Surrogate-model predictions

formula; functional; remark; work of separation [J m⁻²]
film of tetragonal Cu2HgSiTe4(001) on antiperovskite Na3OCl(100); ML-estimated r²SCAN+rVV10; -; 0.9
film of β-PbF2(111) on tetragonal ZnGeP2(110); ML-estimated r²SCAN+rVV10; -; 0.7
film of hcp Os(10-11) on sulvanite-type Cu3VSe4(100); ML-estimated r²SCAN+rVV10; this method failed a lab check: work of separation; 1.8
film of orthorhombic Hf3AlN(001) on hcp Lu(0001); ML-estimated r²SCAN+rVV10; -; 3
Pt(001)/TiO2(101) (anatase type) interface; ML-estimated r²SCAN+rVV10; this method failed a lab check: a work of adhesion's change between two substrates; 0.9
film of trigonal Co2AlSi2(11-20) on cubic V3Ge(110); ML-estimated r²SCAN+rVV10; -; 4.5
film of bcc Mo(110) on orthorhombic Ag3AsS4(010); ML-estimated r²SCAN+rVV10; this method failed a lab check: work of separation; 2.7
film of L12 NbIr3(110) on monoclinic Bi2In4S9(001); ML-estimated r²SCAN+rVV10; this method failed a lab check: work of separation; 2.8